Machine-learning estimates, not calculations

Crystal	Theory	Remark	Ideal work of separation [J m⁻²]
hexagonal AuSn(10-10)/hexagonal tantalum diboride (10-11) interface	surrogate r2SCAN+rVV10	-	1.33
fcc platinum(100)/orthorhombic Sr2In2O5(100) interface	surrogate r2SCAN+rVV10	this method failed a lab check: work of separation	2.14
B20 PdGa(111)/trigonal SrZn2P2(0001) interface	surrogate r2SCAN+rVV10	this method failed a lab check: work of separation	1.97
trigonal hafnium disulfide (0001)/orthorhombic potassium aurate (001) interface	surrogate r2SCAN+rVV10	-	0.34